Task: estimate the ML-r²SCAN+rVV10 with HSE06 band edges result for Ga(010) on BaO-ended BaZrO3(001) (cubic perovskite structure).
Answer: n-type Schottky barrier 1.22 eV

Task: estimate the ML-DFT (PBEsol) result for HfNb₄CrTe₈O₆ (space group P6₃/mmc, hexagonal).
Answer: estimated bandgap 0.00 eV

Task: estimate the ML-r2SCAN meta-GGA result for SrScIn₁₁ (space group C2/m, monoclinic).
Answer: shear modulus 10.1 GPa

Q: What does ML-r²SCAN+rVV10 give for amorphous GaON (42.1 at.% Ga, 47.5 at.% O and 10.4 at.% N) (remark: a learned potential made the glass)?
A: The ΔE_f is -1.72 eV atom⁻¹.

Task: estimate the ML-r2SCAN meta-GGA result for Ti₃CdPb₂F₁₈ (space group Pmmn, orthorhombic).
Answer: CBM effective mass 14.5 mₑ

Task: estimate the ML-r²SCAN with HSE06 band edges result for a Si_As center in ordered In₀.₇₅Al₀.₂₅As (space group P4̄3m, cubic) (remark: further charges may be stable).
Answer: (0/−) thermodynamic transition level above the valence band edge 0.08 eV

Task: estimate the ML-r2SCAN meta-GGA result for the (105) facet of NaAc₂Nd₂Ru₂As₂O₅ (space group I4/mmm, tetragonal).
Answer: electron work function 2.75 eV

Q: What does ML-HSE06 hybrid DFT give for amorphous Y53Si47 oxynitride with 27% N (remark: a learned potential made the glass)?
A: The estimated gap with tail states is 4.38 eV.

Task: estimate the ML-r2SCAN meta-GGA result for MgSc2Zn3Ga6Ru3 (space group Pm-3m).
Answer: estimated bandgap 0.00 eV

Task: estimate the ML-r²SCAN+rVV10 result for amorphous Sb96Sn4 oxide (remark: a learned potential made the glass).
Answer: ΔE_f -1.43 eV atom⁻¹

Q: What does ML-r2SCAN meta-GGA give for yttrium sesquitelluride (space group P2₁/m, monoclinic)?
A: The electronic contribution to the dielectric constant from r2SCAN is 7.85.

Task: estimate the ML-r2SCAN meta-GGA result for the Ba_Al + Al_Ba antisite pair in Ba₂BiAlO₆ (space group Fm3̄m, cubic) (charge: 0).
Answer: site-exchange energy for two neighboring atoms 6.43 eV

Task: estimate the ML-r²SCAN+rVV10 with HSE06 band edges result for Ba(110) on top of SrSnO₃(001).
Answer: n-type Schottky barrier -0.30 eV

Task: estimate the ML-r2SCAN meta-GGA result for crystalline Mo₃Ga on an a-Al₂O₃ substrate, interfacial oxygen 2 nm⁻² (remark: a learned potential made the glass; this method failed a lab check).
Answer: effective work function of the metal on the dielectric 4.41 eV

Q: What does ML-r2SCAN meta-GGA give for Mg₃MnCoRh (space group Immm, orthorhombic)?
A: The ΔE_f is -0.16 eV atom⁻¹.

Q: What does ML-r²SCAN+rVV10 give for the tetragonal TmOI(001)/tetragonal LaSF(001) interface (remark: this method failed a lab check)?
A: The work per unit area to separate the interface into two free surfaces is 0.34 J/m2.